Surrogate-model predictions

[ML-HSE06] alpha-quartz SiO2 (P3221), nearest-neighbor pair of an O atom occupying a Si site and Cd substituting for Si: pair binding energy for a Fermi level at the conduction band's bottom = -1.29 eV
[surrogate HSE06] hexagonal La2O3, complex of P at a site normally held by La and one Y atom in place of a host La atom at nearest-neighbour separation: binding energy in the neutral charge state = 0.22 eV
[ML-HSE06] zinc-blende GaAs, Te_As substitution next to interstitial chromium (remark: shallow levels aren't counted): +2/+1 ionization level above the VBM = 0.57 eV
[ML-HSE06] cubic BAs (F-43m), nearest-neighbour pair of Be on the B sublattice and an extra Li atom between lattice sites: association energy for Be_B(-1) + Li_i(+1) → Be_B–Li_i(0) = 0.71 eV
[ML-HSE06] In2O3 (Ia-3), silver migration by the vacancy mechanism, bixbyite, on In's site, paired with a vacancy of In, charge -4: energy barrier for diffusion (excluding formation) = 2.05 eV
[ML-predicted HSE06] monoclinic HfO2 (P21/c), K-on-Hf substitution immediately neighbouring one Y atom in place of a host Hf atom: energy gain upon K_Hf(+1) + Y_Hf(-1) → K_Hf–Y_Hf(0) = 0.46 eV
[estimated HSE06] SiGe, ordered as zinc blende (the real alloy is random), F on Si's site next to Sb on Ge's site: binding energy (positive if they attract) (F_Si(-1) + Sb_Ge(+1) → F_Si–Sb_Ge(0)) = 1.37 eV
[surrogate HSE06] wurtzite BeO, Ag substituting for Be next to an interstitial H atom (remark: shallow levels aren't counted): transition level above valence band (+1/0) = 1.62 eV
[ML-predicted HSE06] baddeleyite (ZrO2), nearest-neighbor pair of In replacing a Zr atom and Cu in place of one Zr atom: fixed-charge binding energy for Cu_Zr(-2) + In_Zr(-1) → Cu_Zr–In_Zr(-3) = -0.1 eV
[surrogate HSE06] hafnon, HfSiO4, C atom occupying a Hf site paired with Si at a Hf site: energy released by the reaction C_Hf(-2) + Si_Hf(0) → C_Hf–Si_Hf(-2) = 1.26 eV
[ML-estimated HSE06] rhombohedral LaAlO3 (R-3c), C at a La site paired with Sn substituting for Al (remark: shallow levels aren't counted): transition level below conduction band (-2/-3) = 0.79 eV
[ML-HSE06] wurtzite GaN, complex of the H_i defect and the N-on-Ga substitution at nearest-neighbour separation (remark: shallow levels aren't counted): ε(0/-1) above the valence band maximum = 3.02 eV